# Neural-network predictions for materials that may not exist (not calculations)

With ML-r2SCAN with HSE06 band edges, we obtain for Si on V's site in Mg2AlVN4 in I-4 (remark: further charges may be stable) a trap level Et − Ev (-/0) of 1.0 eV.
Calculations on NaTlNpCl6 in #163 with ML-r2SCAN+U+rVV10 yield a me* of 33 m0.
Calculations on the (111) surface of Fe2VGe in Fm-3m with ML-r2SCAN+rVV10 yield an E_surf of 2.7 J m⁻².
With ML-r2SCAN+rVV10 with HSE06 band edges, we obtain for Ti on Al's site in GaAlSb2 in R3m (remark: further charges may be stable) a trap level Et − Ev (0/+) of 0.2 eV.